Machine-learning estimates (not first-principles results).

When F11Ge2Sr (space group No. 46) is calculated with ML-DFT-r2SCAN, the high-frequency relative permittivity is 2.19. When C2H5Cl3O (space group No. 29) is calculated with ML-DFT-r2SCAN, the high-frequency relative permittivity is 2.40. When CdCoCs2O4 (space group No. 15) is calculated with ML-HSE06, on the structure from r²SCAN+U, the high-frequency relative permittivity is 3.75. When ordered CaHf0.75Zr0.25N2 (space group No. 166) is calculated with ML-DFT-r2SCAN, the r2SCAN electronic dielectric constant is 8.3. When AcAgS2 (space group No. 166) is calculated with ML-DFT-HSE06, the high-frequency relative permittivity is 5.10. When Fr2KErF6 (space group Fm-3m) is calculated with ML-DFT-HSE06, the high-frequency relative permittivity is 2.19. We ran ML-DFT-r2SCAN on Hf2O6Ti (space group No. 135) and found that its high-frequency relative permittivity is 5.11. When Ag2BePbSe4 (space group No. 82) is calculated with ML-DFT-HSE06, the high-frequency relative permittivity is 9.2. When LaO3Ti (space group No. 161) is calculated with ML-HSE06, on the structure from r²SCAN+U, the high-frequency relative permittivity is 5.72. We ran ML-DFT-r2SCAN on GaLiSi2 (space group No. 44) and found that its r2SCAN electronic dielectric constant is 15.0. We ran ML-DFT-r2SCAN on Ba8Bi3PSe2 (space group C2) and found that its r2SCAN electronic dielectric constant is 8.2. We ran ML-DFT-HSE06 on LiCeTe2 (space group R-3m) and found that its high-frequency relative permittivity is 6.80. We ran ML-DFT-r2SCAN on Ag3S4V (space group No. 86) and found that its r2SCAN electronic dielectric constant is 6.37. When Na2MgOF2 (space group I4/mmm) is calculated with ML-DFT-r2SCAN, the r2SCAN electronic dielectric constant is 2.25. We ran ML-DFT-r2SCAN on SrOP2 (space group P-62m) and found that its r2SCAN electronic dielectric constant is 5.40. We ran ML-DFT-HSE06 on GeIn2S4 (space group No. 66) and found that its high-frequency relative permittivity is 8.3. We ran ML-DFT-HSE06 on ordered Ba0.5Ca0.5O2 (space group No. 15) and found that its high-frequency relative permittivity is 3.04. We ran ML-r²SCAN and HSE06 on Cr4MnO8Zn (space group No. 216) and found that its high-frequency relative permittivity is 4.43. When Ba2MgP2 (space group No. 72) is calculated with ML-DFT-r2SCAN, the r2SCAN electronic dielectric constant is 7.46. We ran ML-HSE06, on the structure from r²SCAN+rVV10 on BaCuGaP2 (space group No. 12) and found that its electronic contribution to the relative permittivity at the HSE06 level is 10.2. We ran ML-r²SCAN and HSE06 on La3CuO6 (space group Cmc21) and found that its high-frequency relative permittivity is 4.60. We ran ML-HSE06, on the structure from r²SCAN on Ca24O36Ru5V (space group No. 147) and found that its high-frequency relative permittivity is 4.19. We ran ML-DFT-r2SCAN on Na4O3Sr (space group No. 44) and found that its r2SCAN electronic dielectric constant is 2.98. We ran ML-DFT-HSE06 on NbNi2O7P (space group No. 8) and found that its high-frequency relative permittivity is 3.80.